Calculated results with some random noise added

compound  space group  case  method  remark  result
monoclinic ZrO2  -  Mg on Zr's site next to Sr on Zr's site  approximate HSE06  -  binding energy evaluated at mid-gap -0.56 eV
BeO  P63mc  Mo_int in the +2 charge state, wurtzite, unpaired electrons: 2  approximate r2SCAN  -  migration energy (within the (0 0 1) plane) 1.43 eV
monoclinic HfO2  P21/c  interstitial H next to interstitial N  approximate HSE06  H_i–N_i can rearrange into a lower defect; N_i can rearrange into a lower defect  neutral binding energy 3.6 eV
h-BN  P63/mmc  C on B's site next to N on B's site  approximate HSE06  -  0/-1 thermodynamic level (from VBM) 4.3 eV
zinc-blende GaAs  -  single Zn atom replacing Ga directly beside a vacant Ga site  approximate HSE06  Zn_Ga–v_Ga can rearrange into a lower defect; v_Ga can rearrange into a lower defect  defect-pair binding energy for Zn_Ga(-1) + v_Ga(-2) → Zn_Ga–v_Ga(-3) -0.54 eV
rhombohedral LaAlO3  -  one Sr atom in place of a host La atom and one Sr atom in place of a host La atom on neighbouring sites  approximate HSE06  the host may rearrange around Sr_La–Sr_La(+1)  binding energy (positive if they attract) (Sr_La(0) + Sr_La(+1) → Sr_La–Sr_La(+1)) 0.38 eV
hafnon, HfSiO4  -  F replacing an O atom paired with a V_Hf vacancy  approximate HSE06  the host may rearrange around F_O–v_Hf(+2); a lower state of F_O–v_Hf(+2) may be missing; the host may rearrange around F_O–v_Hf(+1)  +2/+1 ionization level above the VBM 0.21 eV
zinc-blende InP  -  nearest-neighbor pair of P at an In site and substitutional Mg on the In sublattice  approximate HSE06  -  energy lowering upon pairing, Mg_In(-1) + P_In(0) → Mg_In–P_In(-1) 0.51 eV